ML-r2SCAN gives the (101) surface of Sc2TiNbN4 (P2/m) a WF of 2.38 eV.